According to ML-r²SCAN+rVV10, monolayer InSe on Hf(0001) has an unrelaxed separation energy per unit area of 4.65 J/m².

According to ML-r²SCAN+rVV10 with HSE06 band edges, a ScS(100) (Fm-3m) contact on ZnAs2(100) (P21/c) (remark: this method failed a lab check) has an n-type barrier height of 0.39 eV.

At the ML-r2SCAN meta-GGA level, MgHf5In6 (space group Immm, #71) shows a bare plasma frequency ωpl of 3.94 eV.

According to ML-r2SCAN meta-GGA, a Ga2Se3(100) slab (space group C2/m, #12) has an ionization energy of 5.91 eV.

According to ML-r2SCAN meta-GGA, La7GaMo4O24 (space group P-1, #2) has a shear modulus of 45.1 GPa.

According to ML-r²SCAN+rVV10, LaMg3InAs4 (space group P3m1) has a bulk modulus of 58 GPa.

At the ML-r²SCAN+rVV10 with HSE06 band edges level, SnF4(100) (Fdd2) with a Ca3Ti2O7(110) (Cmc21) overlayer shows a valence-band offset (film minus the substrate) of 3.36 eV.

According to ML-r2SCAN meta-GGA, a neutral Sc vacancy in ScC (space group Fm-3m, #225) (Sc-rich) has an E_form of 5.02 eV.

At the ML-HSE06+SOC level, the interface of InSb0.0625As0.9375 with AlP0.25As0.75, strained to GaAs (001) (remark: this method failed a lab check) shows a valence-band offset (first layer minus the second layer) of 1.08 eV.

According to ML-r2SCAN meta-GGA, Ba4TiGe3Te6O6 (space group P1, #1) has a high-frequency dielectric constant of 6.05.

According to ML-HSE06 with spin-orbit coupling where it matters, over all directions, Fr2Te (space group Fm-3m, #225) (carriers: electrons) has an average electron effective mass of 0.264 m0.

According to ML-DD-RSH-CAM, an O vacancy in RaO (space group P63/mmc, #194) (remark: further charges may be stable) has a (+1/0) level relative to the valence band maximum of 3.91 eV.